Q: What does ML-DFT (r2SCAN) give for an amorphous SiO$_{2}$/HfO$_{2}$ stack with an oxide layer whose cations are 50% boron and 50% thorium (remark: a learned potential made the glass; this method failed a lab check; the HfO2 is largely crystalline)?
A: The shift in threshold voltage is -0.330 V.

Task: estimate the ML-HSE06+SOC result for GaAs0.5Sb0.5/In0.9375Ga0.0625As0.8125P0.1875 on In0.47Al0.53As(110) (remark: this method failed a lab check).
Answer: conduction band step from GaAs$_{0.5}$Sb$_{0.5}$ to In$_{0.9375}$Ga$_{0.0625}$As$_{0.8125}$P$_{0.1875}$ -0.49 eV

Task: estimate the ML-optB86b-vdW result for Y2Zn2Te [P-6m2].
Answer: enthalpy of formation -0.78 eV per atom

Task: estimate the ML-DFT (r2SCAN) result for the (001) surface plane of Sn$_{2}$RhSc [Cmcm].
Answer: work function 4.28 eV

Q: What does ML-r2SCAN+rVV10 give for ordered NaSe$_{0.5}$S$_{0.5}$ [P$\bar{3}$m1] (remark: without LO-TO splitting)?
A: The ω$_{max}$(Γ) is 353 1/cm.

Task: estimate the ML-DFT (r2SCAN) result for NbYO$_{4}$ [Cmmm].
Answer: static dielectric constant ε$_{0}$ 64.2

Task: estimate the ML-r2SCAN+rVV10 result for Ga$_{6}$Sb$_{4}$AsP [I$\bar{4}$2m].
Answer: electron effective mass m* 0.066 m0

Q: What does ML-r2SCAN+rVV10 give for YLi$_{2}$SbTe$_{4}$ [P$\bar{1}$]?
A: The hole mass is 0.47 m0.